Surrogate-model predictions

GaN (gallium mononitride), Mn-on-Ga substitution adjacent to a P-on-Ga substitution by ML-estimated DFT-HSE06 => E_b (neutral defects, > 0 is attractive) 2.39 eV